Estimates, from a fitted model

Columns: ML-estimated lattice part of the thermal conductivity [W/(m K)]; ML-estimated bulk modulus B [gigapascals]; ML-estimated formation energy [eV/atom]; ML-estimated thermal expansion coefficient α [10⁻⁶/K]
Bi3GdGeS7 = 0.69 47 -0.76 12
In2Ni3S12Sc4 = 3.4 64 -1.32 11
AsBeRb = 5.3 36 -0.48 19
Fe4Sb12V = 1.6 90 -0.10 14
Ga2Sb6Sr5 = 1.0 40 -0.90 15
RhScZn2 = 5.2 120 -0.61 14
Ca0.047Yb0.893Fe4Sb12.07 = 1.2 90 -0.19 13
Ge6NiRu = 2.7 120 -0.18 13